Dy$_{2}$O$_{2}$(CN$_{2}$) (Immm), (011) face by ML-r²SCAN (remark: 4f levels left out) => E$_{vac}$ − E$_{VBM}$ 5.75 eV
Ta$_{4}$Nb$_{6}$AlNiAg$_{4}$ (C2) by ML-r²SCAN => estimated electronic band gap 0.00 eV